Rough figures, taken from calculations and perturbed at random.

What does approximate r²SCAN+rVV10 with HSE06 band edges give for the electron barrier from the lower sheet into the upper of the MoS2/BiI3 vdW heterojunction? 0.71 eV.
Approximate r²SCAN+rVV10 with HSE06 band edges puts the electron barrier from the lower sheet into the upper for the MoSTe/phosphorene vdW heterojunction at about 0.61 eV.
The approximate r²SCAN+rVV10 with HSE06 band edges prediction for the electron barrier from the lower sheet into the upper of PtS2 on PtSe2 is about -0.1 eV.
For the electron barrier from the lower sheet into the upper of MgBr2 on BiITe, approximate r²SCAN+rVV10 with HSE06 band edges yields about 2.00 eV.
Density functional theory with approximate r²SCAN+rVV10 with HSE06 band edges puts the electron barrier from the lower sheet into the upper for the LaOBr/WSi2N4 vdW heterojunction at 0.55 eV.
With the approximate r²SCAN+rVV10 with HSE06 band edges functional, the electron barrier from the lower sheet into the upper for the PtSSe/BiTeCl vdW heterojunction works out to about 1.79 eV.
The approximate r²SCAN+rVV10 with HSE06 band edges result for the electron barrier from the lower sheet into the upper of the YOI/SnS vdW heterojunction is about 0.6 eV.
At the approximate r²SCAN+rVV10 with HSE06 band edges level, the electron barrier from the lower sheet into the upper for SnSe on MoSeS is about 1.38 eV.
With exchange and correlation described by approximate r²SCAN+rVV10 with HSE06 band edges, the electron barrier from the lower sheet into the upper for the Sb2Te2Se/PtSTe vdW heterojunction is about -0.46 eV.
Approximate r²SCAN+rVV10 with HSE06 band edges puts the electron barrier from the lower sheet into the upper for the PtTeS/TeO2 vdW heterojunction at -2.23 eV.
Entry for the Mo0.75W0.25S2/WSSe vdW heterojunction: approximate r²SCAN+rVV10 with HSE06 band edges electron barrier from the lower sheet into the upper = -0.57 eV.
Entry for the BiOI/PtSe2 vdW heterojunction: approximate r²SCAN+rVV10 with HSE06 band edges electron barrier from the lower sheet into the upper = -1.10 eV.
As for the MgAl2Se4/HgI2 vdW heterojunction, the electron barrier from the lower sheet into the upper with approximate r²SCAN+rVV10 with HSE06 band edges comes out at about 0.18 eV.
When the ZrSeS/HfSe2 vdW heterojunction is treated with approximate r²SCAN+rVV10 with HSE06 band edges, the electron barrier from the lower sheet into the upper is -0.03 eV.
